Compound & Symmetry & System & Functional & Work function [eV] \\
\hline
Sr2LaY2ZnTi3 & Cmcm & (010) surface & ML-LDA & 2.76 \\